Machine-learning estimates, not calculations

Within ML-HSE, Nb migration by the interstitial mechanism in CaF2 [Fm-3m] (fluorite-type, charge +2) is found to have a migration barrier of 2.31 eV.
Within ML-estimated r²SCAN, diffusion of the Fe_{Si}-V_{Si} complex in 3C-silicon carbide (1+ charge state) is found to have a migration barrier of 4.81 eV.
Within estimated r²SCAN, migration of the phosphorus interstitial in α-quartz germanium dioxide (3+ charge state) is found to have a migration barrier of 1.55 eV.
Within ML-HSE, Ar migration by the interstitial mechanism in Ga2O3 [C2/m] (β-phase, charge +2) is found to have a migration barrier of 0.97 eV.